Rough figures, taken from calculations and perturbed at random

approximate hybrid DFT (HSE06) gives a missing hafnium atom paired with a silicon-for-hafnium substitution in ferroelectric orthorhombic hafnium oxide (remark: the host may rearrange around Si_Hf–v_Hf(-2); v_Hf can rearrange into a lower defect) a binding energy (positive if they attract) (Si_Hf(0) + v_Hf(-2) → Si_Hf–v_Hf(-2)) of 1.17 eV.
approximate hybrid DFT (HSE06) gives a cadmium-for-gallium substitution paired with a cadmium-for-gallium substitution in GaN (gallium nitride) a binding energy (positive if they attract) (Cd_Ga(-1) + Cd_Ga(-1) → Cd_Ga–Cd_Ga(-2)) of -0.2 eV.